Estimates, from a fitted model

Columns: ML-estimated band gap [electron-volts]; ML-estimated θ_D [K]; ML-estimated volume per atom [Å³]; ML-estimated thermal conductivity λ [W/(cm K)]; ML-estimated highest phonon frequency [meV]
Ba1.724H2.447Br0.7Cl0.3 | 3.16, 229, 22, 0.0168, 118
Ge4O3S (Pnma) | 2.09, 304, 17.0, 0.0246, 72.0
SrTl2SiS10Pt3 | 1.49, 201, 23, 0.0120, 62.9
Ag8GeWO9 | 1.89, 223, 14.3, 0.0085, 99.2
GaSb0.04N0.96 | 2.45, 600, 12.0, 0.453, 85.6
Hg3N2 | 0.90, 140, 18.4, 0.0306, 68.1
Na0.5SnPb1.35Fe0.4S4 | 1.15, 208, 24, 0.0064, 43.6
CsYFeSe3 | 1.09, 179, 30, 0.0099, 32.2
Ni0.95Fe0.05O | 3.68, 588, 9.2, 0.171, 58.0
Eu5Zn2Sb5F | 0.41, 202, 29, 0.0106, 26.4
CsAsS2 | 2.63, 141, 32, 0.0098, 49.0
Tb4GaPS8.94Se0.06 | 2.40, 292, 21, 0.0097, 59.8
Li3Be2AlCuO6 | 3.32, 701, 8.9, 0.0492, 122
Na9Er5Ta2O17 | 4.78, 414, 13.0, 0.0168, 82.0
Br2In8Te (P42/mnm) | 0.85, 145, 30, 0.065, 19.0
Ce(GaO2)3 | 3.22, 454, 12.4, 0.0371, 96.8
HfK2Se3 | 2.04, 169, 30, 0.0112, 30.9
Li2MgGe0.97Si0.03 | 0.86, 462, 17.0, 0.0293, 46.2
RbNb3(SeO6)2 | 3.46, 332, 15.0, 0.0163, 120
Rb2CdGe | 0.71, 133, 39, 0.0087, 24.3
LiCdPS4 | 3.31, 262, 22, 0.0170, 67.9
Ti2Bi2BrO9 | 3.06, 320, 13.9, 0.0111, 107
BaPrSi4N7 | 4.54, 622, 12.3, 0.0467, 131
ZnCo1.96Fe0.04O4 (Fd-3m) | 2.03, 550, 9.6, 0.102, 83.7
NiSr(MoO4)2 (I41/a) | 2.66, 358, 13.3, 0.0270, 114
Ge0.04Sn0.96Te | 0.23, 197, 32, 0.0233, 6.60
CeBaBr4 | 2.74, 162, 33, 0.0074, 20.6
Na2CoBS3 | 1.94, 289, 19.1, 0.0168, 113
Cu1.25Ag0.8Cd0.98Sn0.99Se4 | 0.92, 200, 25, 0.0134, 28.8
Rb0.85Cs0.15CaF3 | 10.84, 353, 18.0, 0.0217, 47.4
RbSmCdS3 | 3.07, 213, 27, 0.0126, 37.2
BeGeAs2 | 1.44, 410, 19.6, 0.371, 68.9